Estimates, from a fitted model

Columns: ML-estimated band-gap energy [electron volts]; ML-estimated Debye characteristic temperature [K]; ML-estimated bulk modulus K [gigapascals]; ML-estimated Young modulus [gigapascals]
GeSe₀.₉₅S₀.₀₅: 1.2 223 36.1 47
FeCu₀.₁Pb₁.₉C₆N₆: 3.4 238 26.6 39
PdCu₂GeS₄: 1.4 311 82 80
Ni2HfS2Se2: 0.58 269 72 90
Co₀.₉₁Ni₀.₀₉TiO₃: 2.3 566 182 200
Ba₂ErBiTe₆: 0.72 168 35.6 48
BaEuSnCoO₆: 2.3 402 143 180
Rb1.9Cs0.1S5: 2.5 172 13.4 18
Cd₀.₈₂Ni₀.₁₈S: 2.0 229 65 54
Li₁.₉Na₀.₁H₂TeN₅: 3.1 254 16.2 24
La₃ZnGeSe₇: 2.1 234 54 70
Mn₀.₉Fe₀.₁Sb₂O₄: 2.4 256 46.9 50
Pr₀.₂Nd₁.₈Hf₂O₇: 5.0 452 174 230
DyV2BO8: 3.3 452 122 130
Ba3SmAlS6: 3.2 252 48.8 66
Rb₆Sr₄Cu₁₂Se₁₃: 1.7 212 36.9 49
Mg₂NBr: 3.7 454 78 130
Cu₂.₀₉Zn₁.₀₆Ge₀.₈₅₅Sn₀.₀₉₅Se₄: 1.3 265 66 74
Ga₂HgTe₄: 1.3 178 32.2 47
Sr3Mn2IrO9: 0.71 386 158 150
Al₀.₈Ga₀.₂Sb₀.₄₄As₀.₅₆: 1.5 327 66 90
AgGa₀.₉₄Cr₀.₀₆O₂: 2.6 360 159 130
Cs₃Ba₃AsS₉: 2.5 171 21.7 27
H2SnTeO6: 3.7 445 82 130